Rough figures, taken from calculations and perturbed at random

approximate hybrid DFT (HSE06) gives a Sr substitutional on Hf adjacent to an O monovacancy (Sr_{Hf}–V_{O}) in o-hafnium oxide (space group Pca2₁, no. 29) a transition level above valence band (0/-1) of 4.3 eV.